Estimated by a model fitted to DFT

{"compound": "rock-salt MgO", "system": "Fe_Mg-K_i pair", "method": "ML-predicted HSE06", "pair binding energy (Fe_Mg(0) + K_i(+1) → Fe_Mg–K_i(+1)) [eV]": 0.18}
{"compound": "cuprite Cu2O", "system": "Sn on the Cu sublattice with Sn at a site normally held by Cu as its nearest neighbour", "method": "surrogate HSE06", "binding energy for all-neutral constituents [eV]": 0.55}
{"compound": "bixbyite In2O3", "space_group": "Ia-3", "system": "single Si atom replacing In with one La atom in place of a host In atom as its nearest neighbour", "method": "estimated HSE06", "charge-conserving binding energy for La_In(+1) + Si_In(+1) → La_In–Si_In(+2) [eV]": 0.48}
{"compound": "wurtzite GaN", "space_group": "P63mc", "system": "one Y atom in place of a host Ga atom next to the Sc-on-Ga substitution", "method": "estimated HSE06", "binding energy (positive if they attract) (Fermi level at the valence band's top) [eV]": 0}
{"compound": "c-BN", "system": "substitutional Ti on the B site and the As-on-B substitution on neighbouring sites", "method": "ML-HSE06", "binding energy for all-neutral constituents [eV]": 1.02}
{"compound": "3C-SiC", "system": "Re_Si + V_Si complex in charge state 0", "method": "ML-HSE06", "kinetic barrier to long-range diffusion [eV]": 4.83}
{"compound": "ZrSiO4", "system": "substitutional Te on the O sublattice diffusing with a O vacancy [+2], zircon-type", "method": "ML-predicted r2SCAN", "migration barrier [eV]": 3.18}
{"compound": "bixbyite Y2O3", "system": "Ge at an Y site beside B at an Y site", "method": "ML-HSE06", "neutral-state association energy [eV]": 0.9}
{"compound": "bixbyite Sc2O3", "system": "As on interstitial sites in charge state -1", "method": "ML-predicted HSE06", "migration barrier [eV]": 1.21}
{"compound": "alpha-Al2O3", "system": "nearest-neighbour pair of Na at a site normally held by Al and a single Cu interstitial", "method": "ML-HSE06", "remark": "shallow levels aren't counted", "ε(-1/-3) above the valence band maximum [eV]": 7.88}
{"compound": "zinc-blende CdTe", "system": "substitutional P on the Te site paired with Y on the Cd sublattice at nearest-neighbour distance", "method": "ML-estimated HSE06", "binding energy, neutral complex from neutral partners [eV]": 2.08}
{"compound": "zinc-blende GaAs", "space_group": "F-43m", "system": "Si-on-Ga substitution paired with the C_Ga substitutional defect at nearest-neighbour distance", "method": "estimated HSE06", "binding energy (positive if they attract) (C_Ga(-1) + Si_Ga(+1) → C_Ga–Si_Ga(0)) [eV]": 0.48}
{"compound": "germanium-I", "system": "interstitial vanadium atom adjacent to a substitutional indium atom", "method": "estimated HSE06 hybrid DFT", "Eb (isolated defects minus complex) for Fermi level at the conduction band minimum [eV]": 0.45}
{"compound": "monoclinic HfO2", "space_group": "P21/c", "system": "As on O's site next to Ba on Hf's site", "method": "ML-HSE06", "fixed-charge binding energy (q = -3) [eV]": -0.14}
{"compound": "HfSiO4", "space_group": "I41/amd", "system": "1NN complex of substitutional Cd on the Si site with Zn occupying one Hf site", "method": "ML-predicted HSE06", "complex binding energy, Cd_Si(-1) + Zn_Hf(-2) → Cd_Si–Zn_Hf(-3) [eV]": 0.03}
{"compound": "anatase (TiO2)", "system": "1NN complex of Nb substituting for Ti with W at a site normally held by Ti", "method": "ML-predicted HSE06", "energy gain upon Nb_Ti(+1) + W_Ti(+2) → Nb_Ti–W_Ti(+3) [eV]": -0.12}
{"compound": "C", "space_group": "Fd-3m", "system": "C-site Br with an adjacent C vacancy in the +1 charge state, diamond-cubic", "method": "surrogate r2SCAN", "migration barrier [eV]": 8.88}
{"compound": "α-quartz GeO2", "space_group": "P3121", "system": "first-neighbour pair formed by a single Cr interstitial and one Si atom in place of a host O atom", "method": "ML-HSE06", "Fermi-level-dependent binding energy at the host's own trapped hole's level [eV]": -1.96}
{"compound": "InGaZnO4", "space_group": "P2/m", "system": "P substituting for O immediately neighbouring the Si_Ga substitutional defect, an ordered alloy", "method": "ML-estimated HSE06", "binding energy (positive if they attract) (P_O(-1) + Si_Ga(+1) → P_O–Si_Ga(0)) [eV]": 0.58}
{"compound": "zinc-blende GaP", "system": "substitutional O on the P sublattice next to interstitial Li", "method": "ML-HSE06", "fixed-charge binding energy (q = 0) [eV]": 1.03}
{"compound": "romarchite (SnO)", "system": "Fe atom occupying a Sn site paired with substitutional S on the O sublattice", "method": "estimated HSE06", "equilibrium binding energy at mid-gap [eV]": 0.09}
{"compound": "rhombohedral LaAlO3", "space_group": "R-3c", "system": "C on the O sublattice adjacent to a single Mn atom replacing Al", "method": "ML-HSE06", "remark": "shallow levels aren't counted", "CBM-referenced depth of ε(+7/+6) [eV]": 4.99}
{"compound": "low quartz (SiO2)", "system": "single C atom replacing Si next to substitutional Zn on the Si site", "method": "ML-estimated HSE06", "binding energy (positive if they attract) (C_Si(+1) + Zn_Si(0) → C_Si–Zn_Si(+1)) [eV]": 1.33}
{"compound": "zinc-blende BAs", "system": "interstitial Li next to interstitial O", "method": "estimated HSE06", "binding energy (positive if they attract) (Li_i(+1) + O_i(0) → Li_i–O_i(+1)) [eV]": 0.47}